Machine-learning estimates, not calculations

crystal & symmetry & system & theory & result \\
\hline
c-indium oxide & - & Mn–Mo complex (Mn$_{\mathrm{i}}$–Mo$_{\mathrm{In}}$) & surrogate HSE06 hybrid DFT & pair binding energy ((Mo$_{\mathrm{In}}$-Mn$_{\mathrm{i}}$)[3+] from Mo$_{\mathrm{In}}$[2+] + Mn$_{\mathrm{i}}$[+], positive = bound) -0.34 eV \\
β-Ga2O3 & C2/m & Mo on Ga's site next to interstitial O & ML-estimated HSE06 hybrid DFT & pair binding energy ((Mo$_{\mathrm{Ga}}$-O$_{\mathrm{i}}$)[2+] from Mo$_{\mathrm{Ga}}$[2+] + O$_{\mathrm{i}}$[0], positive = bound) 0.27 eV \\
4H-silicon carbide & - & Be–Ba complex (Be$_{\mathrm{Si}}$–Ba$_{\mathrm{Si}}$) & surrogate HSE06 hybrid DFT & pair binding energy ((Ba$_{\mathrm{Si}}$-Be$_{\mathrm{Si}}$)[0] from Ba$_{\mathrm{Si}}$[+] + Be$_{\mathrm{Si}}$[-], positive = bound) 2.04 eV \\
α-quartz GeO2 & P3121 & Ga on Ge's site next to Mo on Ge's site & estimated HSE06 hybrid DFT & pair binding energy ((Ga$_{\mathrm{Ge}}$-Mo$_{\mathrm{Ge}}$)[+] from Ga$_{\mathrm{Ge}}$[-] + Mo$_{\mathrm{Ge}}$[2+], positive = bound) 1.71 eV \\
m-hafnium oxide & - & N–Li complex (N$_{\mathrm{i}}$–Li$_{\mathrm{Hf}}$) & estimated HSE06 hybrid DFT & pair binding energy (neutral defects, positive = bound) 5.15 eV \\
cuprite (cuprous oxide) & - & Cr–vacancy complex (Cr$_{\mathrm{i}}$–V$_{\mathrm{Cu}}$) & ML-predicted HSE06 hybrid DFT & pair binding energy (neutral defects, positive = bound) 3.19 eV \\
h-boron nitride & - & O–Lu complex (O$_{\mathrm{N}}$–Lu$_{\mathrm{B}}$) & ML-predicted HSE06 hybrid DFT & pair binding energy (n-type limit, E$_F$ = E$_c$, positive = bound) 3.21 eV \\
quartz (silica) & P3$_2$21, #154 & Li–Al complex (Li$_{\mathrm{i}}$–Al$_{\mathrm{Si}}$) & ML-HSE06 hybrid DFT & pair binding energy (E$_F$ = E$_v$ + E$_g$/2, positive = bound) 1.28 eV \\